Estimated by a model fitted to DFT

[surrogate r2SCAN+rVV10] P63/m Ti3Se4(10-10) on P21/m MoTe2(001): ideal work of separation = 0.91 J m-2
[surrogate r2SCAN+rVV10] titanium aluminide (101) deposited on neodymium oxychloride (001) (remark: this method failed a lab check: work of separation): ideal work of separation = 0.51 J m-2
[surrogate r2SCAN+rVV10] YCu5(10-10) deposited on BaNb4O6(001): ideal work of separation = 2.12 J m-2
[surrogate r2SCAN+rVV10] YbIn(110) deposited on lutetium oxide (110) (remark: this method failed a lab check: work of separation): ideal work of separation = 2.05 J m-2
[surrogate r2SCAN+rVV10] nickel monosilicide (001) deposited on dihafnium sulfide (0001): ideal work of separation = 4.56 J m-2
[surrogate r2SCAN+rVV10] cesium fluoride (100) deposited on silver aluminum selenide (101): ideal work of separation = 0.32 J m-2
[surrogate r2SCAN+rVV10] I-42d ZnGeAs2(110) on Pnma LaScO3(100): ideal work of separation = 1.22 J m-2
[surrogate r2SCAN+rVV10] potassium magnesium fluoride (110) deposited on strontium titanate (100): ideal work of separation = 0.96 J m-2
[surrogate r2SCAN+rVV10] PdCoO2(0001) deposited on cadmium chloride (0001) (remark: this method failed a lab check: work of separation): ideal work of separation = 1.18 J m-2
[surrogate r2SCAN+rVV10] RbLaS2(10-14) deposited on cadmium telluride (110): ideal work of separation = 0.44 J m-2
[surrogate r2SCAN+rVV10] TiAlN2(001) [rock salt (100)] deposited on sodium bromide (100) (remark: this method failed a lab check: work of separation): ideal work of separation = 0.64 J m-2
[surrogate r2SCAN+rVV10] SrSn(010) deposited on magnesium bromide (0001) (remark: this method failed a lab check: work of separation): ideal work of separation = 0.36 J m-2